Rough figures, taken from calculations and perturbed at random

HfZrO4 [Pc], F_O-Ta_Hf complex, an ordered alloy | approximate HSE06 | binding energy (positive if they attract) (Fermi level at the host's own trapped hole's level): 0.12 eV
wurtzite GaN, complex of Be substituting for Ga and substitutional Mn on the Ga site at nearest-neighbour separation | approximate HSE06 | 0/-1 charge-state transition energy above the VBM: 1.3 eV
bulk hexagonal BN, B substituting for N in the first coordination shell of one H atom in an interstitial position | approximate HSE06 | ε(0/-1) referenced to the valence band edge: 2.78 eV
monoclinic HfO2, Cu_i defect immediately neighbouring a single Zr atom replacing Hf | approximate HSE06 | position of the +2/+1 level above the VBM: 2.52 eV